{"compound": "Pd4S(001)/Bi2O2Se(101) contact", "method": "ML-r2SCAN+rVV10 with HSE06 band edges", "remark": "this method failed a lab check", "ΦBn [eV]": -0.12}
{"compound": "ThNiGeSn", "space_group": "Cmcm", "method": "ML-r2SCAN", "compression modulus [GPa]": 110}
{"compound": "Mo-terminated Mo2B(001) (CuAl2 structure)/Ni(001) interface", "method": "ML-r2SCAN+rVV10", "remark": "this method failed a lab check", "ideal work of separation (W_sep) [J/m2]": 5.39}
{"compound": "Cd0.1875Mg0.8125Te/CdTe on ZnTe(001)", "method": "ML-HSE06+SOC", "remark": "this method failed a lab check", "conduction band offset of the second layer with respect to the first layer [eV]": -0.72}
{"compound": "amorphous 64.9SiO2–22.3Y2O3–12.8Sc2O3 (mol%)", "method": "ML-HSE06", "remark": "a learned potential made the glass", "estimated electronic band gap taking tail states into account [eV]": 5.70}
{"compound": "Ti12Nb2InN10", "space_group": "P1", "method": "ML-r2SCAN", "shear modulus [GPa]": 135}
{"compound": "Mg3Hf in contact with a-HfO2", "method": "ML-r2SCAN", "remark": "a learned potential made the glass", "work of adhesion Wad for rigid separation [J/m2]": 1.98}
{"compound": "a-Si0.65Sr0.3In0.05O1.482N0.129", "method": "ML-r2SCAN with HSE06's shift", "remark": "a learned potential made the glass; this method failed a lab check", "estimated optical band gap Eg from the Tauc plot [eV]": 5.26}